Estimated by a model fitted to DFT

With ML-estimated r2SCAN+rVV10, we obtain for Pm-3m YPt<sub>3</sub>(111) grown on Fm-3m aluminum(111) a separation work of 3.53 J m-2. With ML-estimated r2SCAN+rVV10, we obtain for Pbam Ru<sub>5</sub>Si<sub>3</sub>(100) grown on Amm2 barium titanate (100) (remark: this method failed a lab check: work of separation) a separation work of 2.02 J m-2. With ML-estimated r2SCAN+rVV10, we obtain for the interface between silver(001) and Sn-terminated orthorhombic perovskite-type strontium stannate (010) (remark: this method failed a lab check: a work of adhesion's change between two substrates) an ideal work of separation (W<sub>sep</sub>) of 1.24 J m-2. With ML-estimated r2SCAN+rVV10, we obtain for P2<sub>1</sub>/c tricalcium tungstate (001) grown on Pm-3m thallium bromide (110) a separation work of 0.85 J m-2. Calculations on Im-3m niobium(110) grown on I4<sub>1</sub>md niobium arsenide (101) with ML-estimated r2SCAN+rVV10 yield a separation work of 3.79 J m-2. With ML-estimated r2SCAN+rVV10, we obtain for I4/mcm W5Si3(110) on I4/mcm Mo5Si3(101) a separation work of 4.6 J m-2. With ML-estimated r2SCAN+rVV10, we obtain for P6<sub>3</sub>/mmc cobalt(10-11) grown on P6/mmm magnesium diboride (10-11) a separation work of 3.51 J m-2. With ML-estimated r2SCAN+rVV10, we obtain for Pm-3m TbMg(100) on P4/mmm CoPt(101) a separation work of 3.74 J m-2.